Surrogate-model predictions

Task: estimate the ML-r2SCAN+rVV10 result for Pt(001) on a B-terminated TiB2(0001) substrate (remark: this method has passed no lab check, and failed one on pairs that react).
Answer: work of separation 5.1 J/m²

Q: What does ML-r2SCAN+rVV10 give for TaIr3(100) (Pm-3m) with a TaN(11-20) (P-62m) overlayer?
A: The work of separation is 3.9 J/m².

Q: What does ML-r2SCAN+rVV10 give for Be(10-11) (P63/mmc) with an Ir(110) (Fm-3m) overlayer?
A: The work of separation is 5.3 J/m².

Q: What does ML-r2SCAN+rVV10 give for MgI2(0001) (P-3m1) with a CoF2(101) (P42/mnm) overlayer?
A: The work of separation is 0.3 J/m².

Task: estimate the ML-r2SCAN+rVV10 result for R3m Sb2TeSe2(0001) on I41/a ZrGeO4(112).
Answer: work of separation 0.4 J/m²

Task: estimate the ML-r2SCAN+rVV10 result for Ba2ZrO4(001) (I4/mmm) with a BiSe2(100) (C2/m) overlayer.
Answer: work of separation 0.8 J/m²

Q: What does ML-r2SCAN+rVV10 give for Zr3Te(110) (I-4) with a CoB(210) (Pnma) overlayer?
A: The work of separation is 4.4 J/m².

Q: What does ML-r2SCAN+rVV10 give for YAlO3(110) (Pnma) with a V2C(010) (Pbcn) overlayer (remark: this method failed a lab check: work of separation)?
A: The work of separation is 2.5 J/m².

Task: estimate the ML-r2SCAN+rVV10 result for BaTe2(101) (I4/mcm) with a Mo3Si(100) (Pm-3n) overlayer (remark: this method failed a lab check: work of separation).
Answer: work of separation 2.3 J/m²

Task: estimate the ML-r2SCAN+rVV10 result for Sr(111) on ReB2(11−20) (rhenium diboride structure) (remark: this method has passed no lab check, and failed one on pairs that react).
Answer: work of separation 2.6 J/m²

Task: estimate the ML-r2SCAN+rVV10 result for Y(0001) on a LaScO3(100) substrate (remark: this method failed a lab check: a work of adhesion's change between two substrates).
Answer: work of separation 2 J/m²

Task: estimate the ML-r2SCAN+rVV10 result for V3B4(112) (Immm) with a TiN(100) (Fm-3m) overlayer.
Answer: work of separation 2.1 J/m²